These calculated values have been blurred a little, so none is exact

{"compound": "gallium nitride", "system": "bromine diffusing interstitially, -1 charge state", "method": "approximate r²SCAN", "migration barrier for 3D diffusion [eV]": 1.4}
{"compound": "m-zirconium dioxide", "system": "pair made of a nitrogen-for-oxygen substitution and a magnesium-for-zirconium substitution", "method": "approximate HSE06", "remark": "the host may rearrange around N_O(+3)", "pairing energy for Mg_Zr⁻² + N_O⁺³ → (Mg_Zr–N_O)⁺¹ (positive means attraction) [eV]": 2.62}
{"compound": "ordered Hf₀.₅Zr₀.₅O₂", "space_group": "Pc", "system": "pair made of the zirconium vacancy and the oxygen vacancy, an ordered alloy", "method": "approximate HSE06", "remark": "the host may rearrange around v_O–v_Zr(0); v_Zr can rearrange into a lower defect", "pairing energy for V_O⁺² + V_Zr⁻² → (V_O–V_Zr)⁰ (positive means attraction) [eV]": 2.37}
{"compound": "α-Al2O3", "space_group": "R-3c", "system": "F on O's site next to Zr on Al's site", "method": "approximate HSE06", "(-1/-2) double acceptor level above the valence band [eV]": 7.75}
{"compound": "β-silicon carbide", "system": "pair made of a boron-for-carbon substitution and a boron-for-carbon substitution", "method": "approximate HSE06", "pairing energy for B_C⁻¹ + B_C⁻¹ → (B_C–B_C)⁻² (positive means attraction) [eV]": -0.71}
{"compound": "o-hafnia", "space_group": "Pca2₁", "system": "nitrogen-for-oxygen substitution", "method": "approximate HSE06", "remark": "the host may rearrange around N_O(+5); N_O(+5) may not be converged", "(+5/+3) transition level above the valence band [eV]": 0.86}
{"compound": "hexagonal La2O3", "space_group": "P-3m1", "system": "Hf on La's site next to a vacancy of O", "method": "approximate HSE06", "pairing energy for Hf_La⁻¹ + V_O⁻² → (Hf_La–V_O)⁻³ (positive means attraction) [eV]": 0.61}
{"compound": "wurtzite beryllium oxide", "space_group": "P6₃mc", "system": "pair made of a fluorine-for-oxygen substitution and a boron-for-beryllium substitution", "method": "approximate HSE06", "remark": "B_Be–F_O(-3) can rearrange into a lower defect; B_Be–F_O(-4) can rearrange into a lower defect; B_Be–F_O(-4) may not be converged; B_Be–F_O can rearrange into a lower defect", "(-3/-4) transition level below the conduction band [eV]": 0.71}
{"compound": "magnesium oxide", "system": "pair made of a boron-for-magnesium substitution and a boron-for-magnesium substitution", "method": "approximate HSE06", "pairing energy for B_Mg⁺¹ + B_Mg⁺¹ → (B_Mg–B_Mg)⁺² (positive means attraction) [eV]": 1.11}
{"compound": "wurtzite AlN", "space_group": "P63mc", "system": "Ca on Al's site next to Ga on Al's site", "method": "approximate HSE06", "pairing energy for p-type limit, EF = Ev (positive means attraction) [eV]": -0.17}
{"compound": "beta-silicon nitride", "system": "pair made of the silicon vacancy and the nitrogen vacancy", "method": "approximate HSE06", "(-1/-3) transition level above the valence band [eV]": 2.59}
{"compound": "WS2", "space_group": "P63/mmc", "system": "Br migration by the interstitial mechanism, bulk 2H, charge -1", "method": "approximate r²SCAN", "remark": "r2SCAN's barrier changed by -0.40 eV from the smaller supercell to the larger, so it may not be converged in the cell's size", "barrier to migration along the (0 0 1) plane [eV]": 1.14}
{"compound": "molybdenite (molybdenum disulphide)", "space_group": "P6₃/mmc", "system": "pair made of the molybdenum vacancy and a titanium-for-molybdenum substitution", "method": "approximate HSE06", "pairing energy for Ti_Mo⁰ + V_Mo⁰ → (Ti_Mo–V_Mo)⁰ (positive means attraction) [eV]": 0.41}
{"compound": "α-quartz silica", "space_group": "P3₂21", "system": "pair made of the silicon vacancy and a tin-for-silicon substitution", "method": "approximate HSE06", "remark": "Sn_Si–v_Si(-2) can rearrange into a lower defect; Sn_Si–v_Si(-2) may not be converged; Sn_Si–v_Si(-4) may not be converged; Sn_Si–v_Si can rearrange into a lower defect", "(-2/-4) transition level below the conduction band [eV]": 2.47}
{"compound": "ZnO", "space_group": "P63mc", "system": "Sn migration by the vacancy mechanism, wurtzite, on Zn's site, paired with a vacancy of Zn, charge 0", "method": "approximate r²SCAN", "barrier to migration along the (0 0 1) plane [eV]": 1.32}
{"compound": "HfSiO4", "space_group": "I41/amd", "system": "Si on Hf's site next to a vacancy of O", "method": "approximate HSE06", "(0/-1) acceptor level above the valence band [eV]": 4.52}
{"compound": "gallium arsenide", "system": "pair made of antisite gallium on the arsenic sublattice and antisite arsenic on the gallium sublattice", "method": "approximate HSE06", "pairing energy for neutral pair from neutral constituents (positive means attraction) [eV]": 2.83}
{"compound": "c-boron nitride", "system": "pair made of the boron vacancy and a carbon-for-nitrogen substitution", "method": "approximate HSE06", "remark": "C_N–v_B(-3) may not be converged; C_N–v_B can rearrange into a lower defect; v_B(-3) may not be converged", "pairing energy for n-type limit, EF = Ec (positive means attraction) [eV]": -2.97}
{"compound": "silicon", "system": "hydrogen diffusing interstitially, +1 charge state", "method": "approximate r²SCAN", "migration barrier for 3D diffusion [eV]": 0.47}
{"compound": "c-indium(III) oxide", "system": "pair made of a hafnium-for-indium substitution and a carbon-for-oxygen substitution", "method": "approximate HSE06", "pairing energy for neutral pair from neutral constituents (positive means attraction) [eV]": 0.17}
{"compound": "gallium antimonide", "system": "platinum diffusing interstitially, neutral", "method": "approximate r²SCAN", "migration barrier for 3D diffusion [eV]": 0.21}
{"compound": "cubic Y2O3", "space_group": "Ia-3", "system": "Al on Y's site next to Zr on Y's site", "method": "approximate HSE06", "pairing energy for Al_Y⁰ + Zr_Y⁰ → (Al_Y–Zr_Y)⁰ (positive means attraction) [eV]": 0.63}
{"compound": "indium phosphide", "system": "pair made of an interstitial hydrogen atom and an interstitial hydrogen atom", "method": "approximate HSE06", "(+2/0) transition level above the valence band [eV]": -0.18}